# Values estimated by a neural network

| Compound | Space group | Method | Result |
|---|---|---|---|
| InFeMg3N4 | P2/m, No. 10 | ML-r²SCAN, quasi-harmonic to first order | r²SCAN orientation-averaged coefficient of linear thermal expansion at 300 K 8.8 ppm/K |
| Be4Ni5Te | P4/nmm, No. 129 | ML-r²SCAN, quasi-harmonic to first order | r²SCAN orientation-averaged coefficient of linear thermal expansion at 300 K 13.5 ppm/K |
| Pt2CoAl | I4/mmm | ML-r²SCAN, quasi-harmonic to first order | r²SCAN orientation-averaged coefficient of linear thermal expansion at 300 K 9.9 ppm/K |
| ZnSnSb2 | I-42d | ML-r²SCAN+rVV10 | mean linear CTE at 300 K 7.0 ppm/K |
| Co2Ca2CP2 | C2/m, No. 12 | ML-r²SCAN, quasi-harmonic to first order | r²SCAN orientation-averaged coefficient of linear thermal expansion at 300 K 11.0 ppm/K |
| ZrTa2B2 | P4/mbm | ML-r²SCAN, quasi-harmonic to first order | r²SCAN orientation-averaged coefficient of linear thermal expansion at 300 K 5.5 ppm/K |
| Zn2Ge3S8 | P4_332, No. 212 | ML-r²SCAN, quasi-harmonic to first order | r²SCAN orientation-averaged coefficient of linear thermal expansion at 300 K 9.3 ppm/K |
| HfZrGaC | P63mc | ML-r²SCAN, quasi-harmonic to first order | r²SCAN orientation-averaged coefficient of linear thermal expansion at 300 K 7.0 ppm/K |
| Ca2La5Te3O14 | Pnma | ML-r²SCAN+U | mean linear CTE at 300 K 9.2 ppm/K |
| SnPtFe | P-3m1, No. 164 | ML-r²SCAN, quasi-harmonic to first order | r²SCAN orientation-averaged coefficient of linear thermal expansion at 300 K 13.2 ppm/K |
| InMoH2Pb4I2O16 | R3, No. 146 | ML-r2SCAN | mean linear CTE at 300 K 12.9 ppm/K |
| ordered CaZn7.5Cd1.5O10 | P-1, No. 2 | ML-r²SCAN, quasi-harmonic to first order | r²SCAN orientation-averaged coefficient of linear thermal expansion at 300 K 5.1 ppm/K |
| NbSc2Hf9N12 | Pm-3m, No. 221 | ML-r²SCAN, quasi-harmonic to first order | r²SCAN orientation-averaged coefficient of linear thermal expansion at 300 K 6.9 ppm/K |
| Ni2TiO4 | Fd-3m | ML-r²SCAN, quasi-harmonic to first order | r²SCAN orientation-averaged coefficient of linear thermal expansion at 300 K 5.9 ppm/K |
| CuSrO2 | P4/mmm, No. 123 | ML-r2SCAN | mean linear CTE at 300 K 13.2 ppm/K |
| Al5Zr2Ge | Cmmm, No. 65 | ML-r2SCAN | mean linear CTE at 300 K 10.8 ppm/K |
| PtKP | Pnma, No. 62 | ML-r²SCAN, quasi-harmonic to first order | r²SCAN orientation-averaged coefficient of linear thermal expansion at 300 K 16.9 ppm/K |
| Mo2Ni5NbTa2 | Pm, No. 6 | ML-r²SCAN, quasi-harmonic to first order | r²SCAN orientation-averaged coefficient of linear thermal expansion at 300 K 7.7 ppm/K |
| Zr2FeCo6 | Fmmm | ML-r2SCAN | mean linear CTE at 300 K 9.5 ppm/K |
| Zn12Sr4Se9S3O4 | R3m, No. 160 | ML-r2SCAN | mean linear CTE at 300 K 8.8 ppm/K |
| PtZnS2 | P4_2/mmc, No. 131 | ML-r²SCAN, quasi-harmonic to first order | r²SCAN orientation-averaged coefficient of linear thermal expansion at 300 K 4.3 ppm/K |
| CuONAu | C2/m, No. 12 | ML-r²SCAN+rVV10, quasi-harmonic to first order | r²SCAN orientation-averaged coefficient of linear thermal expansion at 300 K 8.8 ppm/K |
| Zr18B | R-3m, No. 166 | ML-r²SCAN, quasi-harmonic to first order | r²SCAN orientation-averaged coefficient of linear thermal expansion at 300 K 6.9 ppm/K |
| In2Ni2Y | P4/nmm, No. 129 | ML-r2SCAN | mean linear CTE at 300 K 13.6 ppm/K |